To the reader: each result here is what a machine-learned model estimates the named functional would give, not a calculation or measurement. Some random noise has been added.

The work of separation (relaxed separated slabs minus the joined interface, per unit area, with the impurity on its preferred side) that surrogate r2SCAN+rVV10 assigns to Nb(110) on La2O3(0001) (A-type sesquioxide structure) with an amount of O equivalent to 0.42 ML between them (remark: this method failed a lab check: a work of adhesion's change between two substrates) is 1.5 J/m2.
The surrogate HSE06 value of the attachment energy (one extra neutral interstitial joining a neutral cluster, positive if bound) for the Co interstitial attached to the As2V cluster in germanium is about 3.3 eV.
For bulk 2H-WSe2 containing a single H atom replacing Se and the W vacancy as nearest neighbours, we find the surrogate HSE06 pair binding energy (energy of the isolated neutral defects minus that of the neutral pair) to be 1.18 eV.
Evaluating the work of separation (relaxed separated slabs minus the joined interface, per unit area, with the impurity on its preferred side) for an interface holding an amount of N equivalent to 1 ML between AgMg(110) and Si-ended Ti3SiC2(0001) (312 MAX structure) (remark: this method has passed no lab check, and failed one on pairs that react) with surrogate r2SCAN+rVV10 gives 1.2 J/m2.
Modelling an interstitial Pt atom and an interstitial W atom side by side in zinc-blende BAs with surrogate HSE06, one finds that the neutral binding energy (referenced to the two isolated neutral defects, positive if pairing is favoured) is 1.8 eV.
For substitutional C on the Si site next to the P_Ge substitutional defect in SiGe (F-43m), we find the surrogate HSE06 pair binding energy (neutral charge states, negative if unbound) to be -0.1 eV.
As for Bi(0001)/ζ-Fe2N-type Mo2C(111) with 2.7 atoms/nm² of Si between film and substrate (remark: not checked against measurements), the interfacial work of separation (both surfaces relaxed, impurity retained by the one that binds it more strongly) with surrogate r2SCAN comes out at 1.15 J/m².
In surrogate HSE06, the total neutral-cluster binding energy associated with a cluster of one Sn and three Mg substituted next to a vacancy in Si (Fd-3m) is 6.2 eV.
System: a single Bi atom replacing O adjacent to substitutional As on the O site in In2O3; functional: surrogate HSE06; pair binding energy (energy of the isolated neutral defects minus that of the neutral pair): 0.3 eV.
